Estimated by a model fitted to DFT

- TiO2 in P42/mnm, F migration by the vacancy mechanism, rutile, on O's site, paired with a vacancy of O, charge +3: ML-predicted HSE migration barrier 0.97 eV
- BN in F-43m, Ca migration by the vacancy mechanism, zinc-blende, on B's site, paired with a vacancy of B, charge -4: ML-r²SCAN migration barrier 3.56 eV
- CdTe in F-43m, Pt migration by the interstitial mechanism, zinc-blende, charge +1: surrogate HSE migration barrier 0.59 eV
- 3C-silicon carbide in F-43m, iodine–vacancy pair moving on the carbon sublattice, -2 charge state: ML-predicted HSE migration barrier 4.83 eV
- rhombohedral lanthanum aluminate in R-3c, interstitial vanadium diffusion, neutral: surrogate r²SCAN migration barrier 1.76 eV
- WSe2 in P63/mmc, Ni migration by the interstitial mechanism, bulk 2H, charge +2: estimated r²SCAN migration barrier 1.11 eV
- garnet YAG in Ia-3d, interstitial germanium diffusion, -2 charge state: ML-r²SCAN migration barrier 0.91 eV
- orthorhombic yttrium fluoride in Pnma, interstitial gold diffusion, +1 charge state: ML-predicted r²SCAN migration barrier 1.11 eV
- aluminum nitride (AlN), interstitial bismuth diffusion, +3 charge state: estimated r²SCAN migration barrier 1.69 eV
- wurtzite beryllium oxide in P63mc, interstitial boron diffusion, +1 charge state: ML-HSE migration barrier 1.26 eV
- ZnTe in F-43m, La migration by the vacancy mechanism, zinc-blende, on Zn's site, paired with a vacancy of Zn, charge -1: ML-estimated HSE migration barrier 1.69 eV
- zircon-type ZrSiO4 in I41/amd, interstitial sulfur diffusion, -2 charge state: ML-estimated r²SCAN migration barrier 0.36 eV
- cuprite cuprous oxide in Pn-3m, interstitial fluorine diffusion, +1 charge state: ML-estimated r²SCAN migration barrier 0.87 eV
- indium phosphide (InP), interstitial ruthenium diffusion, +2 charge state: ML-r²SCAN migration barrier 1.24 eV
- β-gallium oxide in C2/m, manganese–vacancy pair moving on the gallium sublattice, -3 charge state: estimated r²SCAN migration barrier 1.97 eV
- Ta in Im-3m, Na migration by the vacancy mechanism, bcc, on Ta's site, paired with a vacancy of Ta: surrogate r²SCAN migration barrier 1.03 eV
- HfO2 in Pca21, Pd migration by the interstitial mechanism, polar orthorhombic, charge 0: ML-predicted HSE migration barrier 1.15 eV
- ordered ferroelectric Hf0.5Zr0.5O2 in Pc, interstitial tantalum diffusion, +5 charge state: estimated HSE migration barrier 2.45 eV
- GaP in F-43m, F migration by the vacancy mechanism, zinc-blende, on P's site, paired with a vacancy of P, charge +1: ML-r²SCAN migration barrier 2.52 eV
- rutile germanium dioxide in P42/mnm, interstitial arsenic diffusion, -1 charge state: ML-estimated r²SCAN migration barrier 1.1 eV
- ordered zinc-blende Si0.5Ge0.5 in F-43m, interstitial lutetium diffusion, +3 charge state: ML-estimated HSE migration barrier 1.62 eV
- θ-alumina in C2/m, niobium–vacancy pair moving on the aluminum sublattice, -1 charge state: ML-predicted r²SCAN migration barrier 2.78 eV
- fluorite-type cobalt disilicide in Fm-3m, indium–vacancy pair moving on the silicon sublattice: ML-estimated r²SCAN migration barrier 2.2 eV
- rhombohedral yttrium oxyfluoride in R-3m, interstitial bromine diffusion, +1 charge state: surrogate r²SCAN migration barrier 1.27 eV